- Mg3Sb4S9 (space group C2/m): ML-DFT-HSE06 ε∞ 8.0
- LaU₂Co₂Cu₂Au (space group Amm2, No. 38): ML-DFT-r2SCAN plasma energy 2.3 eV
- Pb₃Ge₁₀Te₁₀Se₃ (space group R3, No. 146): ML-r²SCAN+rVV10 compression modulus 33 GPa
- ordered VW₀.₇₅Mo₀.₂₅ (space group Pmmm, No. 47): ML-DFT-r2SCAN plasma energy 7.4 eV
- SrAg₄S₃ (space group Cmcm, No. 63): ML-DFT-HSE06 predicted band gap Eg 0.9 eV
- IrMoN₄H₂ (space group Pm, No. 6): ML-r²SCAN+rVV10 heat of formation -0.2 eV per atom
- Pt₂Al (space group P-3m1, No. 164), (01-13) slab: ML-DFT-r2SCAN E_vac − EF 5.1 eV
- Ca4GeSi (space group R-3m): ML-DFT-r2SCAN heat of formation -0.6 eV per atom
- KZnInSe₃ (space group Cm, No. 8), (010) slab: ML-DFT-r2SCAN surface energy γ 0.3 J m⁻²
- In dissolved in Al at 750 K: ML-DFT-r2SCAN grain boundary segregation free energy -0.5 eV
- BaMg₅MnH₁₃ (space group C2, No. 5), (100) slab: ML-DFT-r2SCAN surface energy γ 0.6 J m⁻²
- Sr₈Sn₇YTe₁₆ (space group Cm, No. 8): ML-r²SCAN+rVV10 predicted band gap Eg 0.0 eV